Surrogate-model predictions

According to estimated r²SCAN+rVV10, a film of PtSi (100) on TiN (100) has an ideal work of separation of 2.07 J m-2.
According to estimated r²SCAN+rVV10, a film of Ge2ON2 (110) on CuBSe2 (101) has an ideal work of separation of 1.09 J m-2.
At the estimated r²SCAN+rVV10 level, a film of MgNb2O6 (100) on Ca2GeO4 (010) shows an ideal work of separation of 1.76 J m-2.
At the estimated r²SCAN+rVV10 level, a film of TiSe (10-10) on Pd2B (010) shows an ideal work of separation of 1.37 J m-2.
At the estimated r²SCAN+rVV10 level, a film of BeTe (111)A on trigonal La2O3 (01-11) shows an ideal work of separation of 1.22 J m-2.
At the estimated r²SCAN+rVV10 level, a film of LuS (100) on CuScO2 (11-20) (remark: this method failed a lab check: work of separation) shows an ideal work of separation of 1.06 J m-2.
According to estimated r²SCAN+rVV10, Al (001) bonded to orthorhombic perovskite-structured LaGaO3 (100) (remark: this method failed a lab check: a work of adhesion's change between two substrates) has an ideal work of separation of 1.57 J m-2.
At the estimated r²SCAN+rVV10 level, C2/m Sr2Ru3O10(10-1) on Fm-3m Cu(100) shows an ideal work of separation of 2.03 J m-2.
At the estimated r²SCAN+rVV10 level, a film of TiGe2 (010) on ScB12 (111) shows an ideal work of separation of 3.63 J m-2.
At the estimated r²SCAN+rVV10 level, a film of ferroelectric orthorhombic HfO2 (110) on Cs2TeCl6 (110) shows an ideal work of separation of 0.41 J m-2.
At the estimated r²SCAN+rVV10 level, Ir(111) on WO2(100) (tugarinovite structure) (remark: this method has passed no lab check, and failed one on pairs that react) shows an ideal work of separation of 2.04 J m-2.
At the estimated r²SCAN+rVV10 level, a film of ScNi2 (111) on MgPSe3 (0001) (remark: this method failed a lab check: work of separation) shows an ideal work of separation of 2.54 J m-2.
At the estimated r²SCAN+rVV10 level, a film of SrCuAs (0001) on DyCl3 (001) shows an ideal work of separation of 0.73 J m-2.
At the estimated r²SCAN+rVV10 level, Pm-3m HfIr3(100) on Im-3m W(110) shows an ideal work of separation of 6.38 J m-2.
At the estimated r²SCAN+rVV10 level, I-4 ZnIn2Te4(100) on Pm-3m CsBr(100) shows an ideal work of separation of 0.2 J m-2.
At the estimated r²SCAN+rVV10 level, a film of WC (10-11) on tetragonal YSi2 (101) shows an ideal work of separation of 3.1 J m-2.